LiAg3Te2 (space group P21/c, No. 14), H at an interstitial site by an ML model of the study of a defect (r2SCAN+rVV10, against HSE06's band edges) (remark: further charges may be stable) → E_f(defect) at EF = (EV + EC)/2 for the most favorable chemical potentials 1.71 eV
Hf3Co2Si3 (space group Cmcm, No. 63), Co/Hf site exchange, charge: 0 by ML-r²SCAN → E_f (close antisite pair) 3.42 eV
Cr3NbAl2C2(0001) surface (space group P3m1, No. 156) by an ML model of the study of adsorption in HSE06 (starting from r2SCAN's structures) → ΔE_S* (HSE06) -3.34 eV
LaNi2Ge2 (space group Pmmn, No. 59) by ML-r²SCAN → unscreened plasma frequency 3.95 eV
Ba2Ta2O7 (space group Fd-3m, No. 227) by ML-HSE06 (remark: without LO-TO splitting) → highest-frequency Γ mode without LO–TO splitting 871 cm⁻¹
amorphous Si51B29Ni20 oxynitride with 35% N by ML-r2SCAN with HSE06's shift (remark: a learned potential made the glass; this method failed a lab check) → estimated Eg (Tauc) 4.33 eV
La5Si3/4H-SiC (0001) metal-semiconductor junction by ML-r2SCAN with HSE06 band edges (remark: this method failed a lab check) → barrier height ΦBn 1.06 eV
CoRuGaSi (space group F-43m, No. 216), Ru/Si site exchange, charge: 0 by ML-r²SCAN → E_f (close antisite pair) 2.19 eV
amorphous tantalum hafnium zirconium oxide (Hf/(Ta+Hf+Zr) = 0.25, Zr/(Ta+Hf+Zr) = 0.05) by ML-r²SCAN (remark: a learned potential made the glass) → static k value 18.6
HfHgSb2(1 1 0) surface (space group P4/nmm, No. 129) by ML-r2SCAN+rVV10 → workfunction 4.43 eV
Bi4Te3S3 (space group R3m, No. 160) by ML-r2SCAN+rVV10 (remark: without LO-TO splitting) → highest-frequency Γ mode without LO–TO splitting 230 cm⁻¹
full-Heusler Fe2TiSi by ML-r²SCAN → K0 260 GPa
TlSrF3 (space group Pm-3m, No. 221) by ML-r²SCAN → effective hole mass 2.02 m₀
Nb3B2(1 1 0) surface (space group P4/mbm, No. 127) by ML-GGA-PBEsol → surface formation energy 3.49 J m⁻²
Cr3Ti2WO16 (space group P21/m, No. 11) by ML-HSE06 → optical permittivity ε_opt 4.49
a-SiO2/(La,Te)Ox/a-HfO2 (La:Te = 75:25 in the interlayer) by ML-r²SCAN (remark: a learned potential made the glass; this method failed a lab check; the HfO2 is largely crystalline) → ΔVth -0.617 V
Y5Sb4P (space group I4/mmm), (102) surface by ML-r2SCAN+rVV10 → workfunction 4.09 eV
C15F14CoN2O4 (space group P-1, No. 2) by ML-HSE06 → estimated electronic band gap 3.17 eV
MgCdTe2 (space group R3m, No. 160), Cd self-interstitial by ML-r2SCAN+rVV10 with HSE06 band edges (remark: further charges may be stable) → ε(+/0) − Ev 1.64 eV
Hf2W3I3(20-25) surface (space group R-3m, No. 166) by ML-r²SCAN → surface formation energy 0.16 J m⁻²
P4/mmm MnPt(110) on F-43m CdTe(110) by ML-r2SCAN+rVV10 (remark: this method failed a lab check) → work per unit area to separate the interface into two free surfaces 1.49 J m⁻²
Ni2IrGa (space group F-43m), (311) surface by ML-RPBE → RPBE adsorption energy of OH -0.13 eV
Cs2NaAlP2(0 1 0) surface (space group Ibam, No. 72), from the bulk band edges by ML-HSE06 → E_vac − E_VBM 1.80 eV
Ta3NbMo8 (space group Immm, No. 71) by ML-r²SCAN → estimated electronic band gap 0.00 eV
amorphous Ga21As18Se61 by ML-r2SCAN+D3 (remark: a learned potential made the glass) → formation energy -0.31 eV atom⁻¹
Al2GeTe5 (space group P213), interstitial Al by ML-r2SCAN+rVV10 with HSE06 band edges (remark: further charges may be stable) → ε(0/−) − Ev 1.31 eV
ZrRu5Ga6(1 0 3) surface (space group Immm, No. 71) by ML-r²SCAN → surface formation energy 1.79 J m⁻²
LuSc3Al2F18 (space group P4mm, No. 99) by ML-DD-RSH-CAM with spin-orbit coupling → estimated electronic band gap 11.26 eV
ScPtZn2 (space group R-3m, No. 166) by ML-r²SCAN → estimated electronic band gap 0.00 eV
Sc5ZrRh4 (space group P4/mmm, No. 123) by ML-r²SCAN → estimated electronic band gap 0.00 eV
Rb3KRu2O8 (space group P-3m1) by ML-r²SCAN → electron effective mass m* 12.5 m₀
HgSn3Se7 (space group R-3, No. 148) by ML-r2SCAN+rVV10, without spin-orbit coupling, averaged at 300 K, over all directions → mean hole effective mass mh* 0.90 m₀